Estimated by a model fitted to DFT

Within ML-predicted r2SCAN+rVV10, Pmmn RuB2(100) on Fm-3m Al(111) is found to have a W_sep of 2.87 J m-2. orthorhombic Rb₂S₃ (110) covered by monoclinic Ga₄GeO₈ (001) was studied in ML-predicted r2SCAN+rVV10, where its W_sep equals 0.76 J m-2. R-3m PdCoO2(0001) on Cmcm SrSn(010) was studied in ML-predicted r2SCAN+rVV10, where its W_sep equals 3.11 J m-2. α2-Ti₃Al (101̄0) covered by δ-Ni₂Si (100) was studied in ML-predicted r2SCAN+rVV10, where its W_sep equals 4.5 J m-2. Within ML-predicted r2SCAN+rVV10, cubic Ba₂MgWO₆ (110) covered by perovskite LaLuO₃ (001) is found to have a W_sep of 1.61 J m-2. cubic ScSb (100) covered by cubic ScAs (100) was studied in ML-predicted r2SCAN+rVV10, where its W_sep equals 0.63 J m-2. orthorhombic Nb₃B₄ (001) covered by cubic LaPb₃ (100) was studied in ML-predicted r2SCAN+rVV10, where its W_sep equals 2.38 J m-2. Within ML-predicted r2SCAN+rVV10, trigonal MgO₂H₂ (0001) covered by rhombohedral Y₂C (0001) (remark: this method failed a lab check: work of separation) is found to have a W_sep of 0.51 J m-2. Within ML-predicted r2SCAN+rVV10, monoclinic MoO₂ (010) covered by hexagonal LaZn₅ (0001) is found to have a W_sep of 2.02 J m-2. orthorhombic IrSi (011) covered by rock-salt InTe (100) was studied in ML-predicted r2SCAN+rVV10, where its W_sep equals 1.35 J m-2. hexagonal Sc₅Si₃ (0001) covered by hexagonal WB₂ (0001) was studied in ML-predicted r2SCAN+rVV10, where its W_sep equals 4.15 J m-2. orthorhombic Ru₄Si₃ (001) covered by cubic BaNbO₃ (100) was studied in ML-predicted r2SCAN+rVV10, where its W_sep equals 2.19 J m-2. monoclinic ZnSiO₃ (110) covered by cubic V₃Ge (100) was studied in ML-predicted r2SCAN+rVV10 (remark: this method failed a lab check: work of separation), where its W_sep equals 2.14 J m-2. Within ML-predicted r2SCAN+rVV10, I-42d ZnSnAs2(110) on P4/nmm NdOBr(001) is found to have a W_sep of 0.26 J m-2. Pnma Pt3Ge2(100) on P6/mmm LaGa2(0001) was studied in ML-predicted r2SCAN+rVV10, where its W_sep equals 3.26 J m-2. tetragonal CoPt (001) covered by α-Al (110) was studied in ML-predicted r2SCAN+rVV10, where its W_sep equals 4.97 J m-2. Within ML-predicted r2SCAN+rVV10, P63mc MoN(11-20) on P42/mnm TaO2(100) is found to have a W_sep of 2.62 J m-2. Within ML-predicted r2SCAN+rVV10, orthorhombic TcP₃ (100) covered by orthorhombic Ca₂Sn (100) is found to have a W_sep of 1.3 J m-2. I4/mmm Gd2BiO2(001) on P4/nmm CuMnAs(001) was studied in ML-predicted r2SCAN+rVV10, where its W_sep equals 2.8 J m-2. orthorhombic Ni₂Ge (101) covered by tetragonal CuAl₂ (101) was studied in ML-predicted r2SCAN+rVV10, where its W_sep equals 3.09 J m-2. Within ML-predicted r2SCAN+rVV10, orthorhombic YBO₃ (100) covered by cubic PtSn₂ (110) (remark: this method failed a lab check: work of separation) is found to have a W_sep of 0.88 J m-2. Within ML-predicted r2SCAN+rVV10, cubic Nb₃Sn (110) covered by hexagonal Ti₂GaC (0001) is found to have a W_sep of 3.94 J m-2. Within ML-predicted r2SCAN+rVV10, cubic TaN (100) covered by tetragonal NbPd₃ (101) is found to have a W_sep of 3.15 J m-2. P63/mmc Tm(10-10) on Pm-3m PrHg(110) was studied in ML-predicted r2SCAN+rVV10, where its W_sep equals 1.98 J m-2. P4/mmm TiAl(101) on P63/mmc Pm(0001) was studied in ML-predicted r2SCAN+rVV10, where its W_sep equals 2.64 J m-2. Within ML-predicted r2SCAN+rVV10, Fm-3m Pd(110) on R-3m NaHF2(01-12) (remark: this method failed a lab check: work of separation) is found to have a W_sep of 0.5 J m-2. Within ML-predicted r2SCAN+rVV10, hexagonal HfB₂ (112̄0) covered by hexagonal Re (101̄1) is found to have a W_sep of 5.29 J m-2. Within ML-predicted r2SCAN+rVV10, orthorhombic Ru₅Si₃ (010) covered by orthorhombic Y₃Ge₄ (001) is found to have a W_sep of 3.3 J m-2. cubic Laves phase YPt₂ (110) covered by hexagonal Ta₂AlC (0001) was studied in ML-predicted r2SCAN+rVV10, where its W_sep equals 4.54 J m-2. Ag (001) on a tungsten carbide-type MoC (101̄0) substrate was studied in ML-predicted r2SCAN+rVV10 (remark: this method has passed no lab check, and failed one on pairs that react), where its W_sep equals 2.56 J m-2. Within ML-predicted r2SCAN+rVV10, L12 VIr₃ (110) covered by C15 MgCu₂ (100) is found to have a W_sep of 3.88 J m-2. α-W (100) covered by cubic LaMg (100) was studied in ML-predicted r2SCAN+rVV10, where its W_sep equals 3.03 J m-2.